{"formula": "C24H16O4", "sg": "C2", "xc": "ML-r²SCAN", "hole effective mass [m0]": 5}
{"formula": "CdHgS2", "sg": "Pmc2_1", "xc": "ML-r²SCAN", "hole effective mass [m0]": 0.9}
{"formula": "Ba5Ta2O9(O2)", "sg": "C2/c", "xc": "ML-r²SCAN", "hole effective mass [m0]": 5}
{"formula": "SrNa2O4", "sg": "I41/a", "xc": "ML-r²SCAN", "hole effective mass [m0]": 7}
{"formula": "Li6ThAl2P2O13", "sg": "P-1", "xc": "ML-r²SCAN", "hole effective mass [m0]": 7}
{"formula": "Fe2MgO2(ZrO3)", "sg": "P2/c", "xc": "ML-r2SCAN+U", "hole effective mass [m0]": 17}
{"formula": "SrNi2O4", "sg": "Pmmn", "xc": "ML-r2SCAN+U", "hole effective mass [m0]": 2.0}
{"formula": "ZnGa2SiO6", "sg": "P2_1/c", "xc": "ML-r²SCAN", "hole effective mass [m0]": 4}